{"compound": "Al0.8125Ga0.1875As0.875P0.125/In0.0625Ga0.9375P on GaAs(001)", "method": "ML-HSE06 with spin–orbit coupling", "remark": "this method failed a lab check", "hole barrier from the first layer into the second [eV]": -0.21}
{"compound": "Al0.5Ga0.5P0.8125Sb0.1875/In0.625Al0.3125Ga0.0625As heterostructure (substrate: GaAs(001))", "method": "ML-HSE06 with spin–orbit coupling", "remark": "this method failed a lab check", "hole barrier from the first layer into the second [eV]": -0.27}
{"compound": "GaSb/Al0.0625Ga0.9375As0.75P0.25 on InAs(110)", "method": "ML-HSE06 with spin–orbit coupling", "remark": "this method failed a lab check", "hole barrier from the first layer into the second [eV]": 0.42}
{"compound": "InAlAs (In fraction 0.125)/ZnSTe (Te fraction 0.3125) heterostructure (substrate: GaAs(110))", "method": "ML-HSE06 with spin–orbit coupling", "remark": "this method failed a lab check", "hole barrier from the first layer into the second [eV]": 0.29}
{"compound": "Al0.375Ga0.625P0.5Sb0.5/In0.1875Al0.8125As0.8125P0.1875 heterostructure (substrate: GaAs(110))", "method": "ML-HSE06 with spin–orbit coupling", "remark": "this method failed a lab check", "hole barrier from the first layer into the second [eV]": 0.73}
{"compound": "Al0.375Ga0.625As0.8125P0.1875/GaAs heterostructure (substrate: GaAs(001))", "method": "ML-HSE06 with spin–orbit coupling", "remark": "this method failed a lab check", "hole barrier from the first layer into the second [eV]": -0.28}
{"compound": "In0.5Ga0.5As0.5P0.5/SiGe (Ge fraction 0.625) heterostructure (substrate: Ge(110))", "method": "ML-HSE06 with spin–orbit coupling", "remark": "this method failed a lab check", "hole barrier from the first layer into the second [eV]": -0.37}
{"compound": "GaSb/Zn0.0625Mg0.9375S0.4375Te0.5625 heterostructure (substrate: InAs(001))", "method": "ML-HSE06 with spin–orbit coupling", "remark": "this method failed a lab check", "hole barrier from the first layer into the second [eV]": 1.65}
{"compound": "Cd0.5Mg0.5S0.6875Te0.3125/In0.625Al0.375As0.4375P0.5625 on InP(001)", "method": "ML-HSE06 with spin–orbit coupling", "remark": "this method failed a lab check", "hole barrier from the first layer into the second [eV]": -0.37}
{"compound": "InAlP (In fraction 0.75)/InGaAs (In fraction 0.125) heterostructure (substrate: InP(001))", "method": "ML-HSE06 with spin–orbit coupling", "remark": "this method failed a lab check", "hole barrier from the first layer into the second [eV]": -0.62}
{"compound": "In0.0625Ga0.9375As0.625Sb0.375/InAsP (P fraction 0.25) heterostructure (substrate: GaSb(110))", "method": "ML-HSE06 with spin–orbit coupling", "remark": "this method failed a lab check", "hole barrier from the first layer into the second [eV]": 0.49}
{"compound": "In0.125Al0.4375Ga0.4375N/InGaN (In fraction 0.0625) heterostructure (substrate: Al0.1875Ga0.8125N(0001))", "method": "ML-HSE06 with spin–orbit coupling", "remark": "this method failed a lab check", "hole barrier from the first layer into the second [eV]": -0.22}
{"compound": "Al0.1875Ga0.8125As0.75P0.25/InGaAs (In fraction 0.25) heterostructure (substrate: GaAs(110))", "method": "ML-HSE06 with spin–orbit coupling", "remark": "this method failed a lab check", "hole barrier from the first layer into the second [eV]": -0.33}
{"compound": "InP/InAsSb (Sb fraction 0.25) heterostructure (substrate: InP(110))", "method": "ML-HSE06 with spin–orbit coupling", "remark": "this method failed a lab check", "hole barrier from the first layer into the second [eV]": -0.99}
{"compound": "SiGe (Ge fraction 0.09375)/AlSbP (P fraction 0.6875) heterostructure (substrate: GaP(001))", "method": "ML-HSE06 with spin–orbit coupling", "remark": "this method failed a lab check", "hole barrier from the first layer into the second [eV]": -0.13}
{"compound": "Zn0.5Mg0.5S0.625Se0.375/In0.3125Al0.5625Ga0.125As on GaAs(001)", "method": "ML-HSE06 with spin–orbit coupling", "remark": "this method failed a lab check", "hole barrier from the first layer into the second [eV]": -1.57}
{"compound": "GaAsSb (Sb fraction 0.75)/In0.375Ga0.625As0.9375P0.0625 heterostructure (substrate: InP(001))", "method": "ML-HSE06 with spin–orbit coupling", "remark": "this method failed a lab check", "hole barrier from the first layer into the second [eV]": 0.58}
{"compound": "Si0.4375Ge0.53125Sn0.03125/Si on Si0.25Ge0.75(001)", "method": "ML-HSE06 with spin–orbit coupling", "remark": "this method failed a lab check", "hole barrier from the first layer into the second [eV]": 0.29}
{"compound": "InGaAs (In fraction 0.1875)/CdMgS (Cd fraction 0.125) heterostructure (substrate: GaAs(001))", "method": "ML-HSE06 with spin–orbit coupling", "remark": "this method failed a lab check", "hole barrier from the first layer into the second [eV]": 2.39}
{"compound": "Al0.8125Ga0.1875As0.875P0.125/AlAs0.8125P0.1875 on ZnS0.5Se0.5(110)", "method": "ML-HSE06 with spin–orbit coupling", "remark": "this method failed a lab check", "hole barrier from the first layer into the second [eV]": 0.15}
{"compound": "In0.1875Al0.6875Ga0.125N/Cd0.25Zn0.75O on AlN(0001)", "method": "ML-HSE06 with spin–orbit coupling", "remark": "this method failed a lab check", "hole barrier from the first layer into the second [eV]": -0.51}
{"compound": "Al0.125Ga0.875As0.875Sb0.125/In0.375Al0.625As0.9375P0.0625 heterostructure (substrate: GaAs(001))", "method": "ML-HSE06 with spin–orbit coupling", "remark": "this method failed a lab check", "hole barrier from the first layer into the second [eV]": 0.37}
{"compound": "ZnO/In0.0625Al0.9375N on Al0.25Ga0.75N(0001)", "method": "ML-HSE06 with spin–orbit coupling", "remark": "this method failed a lab check", "hole barrier from the first layer into the second [eV]": 0.69}
{"compound": "InP/AlAsSb (Sb fraction 0.25) heterostructure (substrate: InP(001))", "method": "ML-HSE06 with spin–orbit coupling", "remark": "this method failed a lab check", "hole barrier from the first layer into the second [eV]": -0.31}